README: all listed values are machine-learned estimates of what the stated method would give and should not be cited as calculations or measurements. Some random noise has been added.

Method: ML-estimated HSE06; property: pair binding energy (energy of the isolated neutral defects minus that of the neutral pair); structure: the Al_Si substitutional defect as a nearest neighbour of Zr substituting for Si in 3C-SiC; value: about 0.3 eV.
Within the ML-estimated HSE06 approximation, the pairwise binding energy for an extra Co atom between lattice sites as a nearest neighbour of a vacancy left by a missing O atom in LaAlO3 (R-3c) (remark: all defects neutral) takes the value 2.1 eV.
ML-estimated HSE06 puts the pair dissociation energy (energy needed to split the neutral pair into isolated neutral defects) for a pair of adjacent defects in AlAs comprising substitutional S on the As site and one Ti atom in an interstitial position at 0.2 eV.
The short answer is that the ML-estimated HSE06 pair binding strength (energy by which the neutral pair lies below its separate neutral constituents) for one Se atom in place of a host O atom and a single Sc interstitial on neighbouring sites in θ-Al2O3 is -0.2 eV.
Q: What is the ML-estimated HSE06 neutral binding energy (referenced to the two isolated neutral defects, positive if pairing is favoured) for As on the Cu sublattice paired with substitutional Sn on the Cu site at nearest-neighbour distance in cuprite Cu2O? A: about 1.6 eV.
This section concerns a defect pair in monolayer WSe2 with an extra Na atom on the monolayer next to an added Zr atom on top of the layer, whose neutral-pair binding energy (positive when the pair is more stable than its separate neutral parts) in ML-estimated HSE06 is about 2.2 eV.
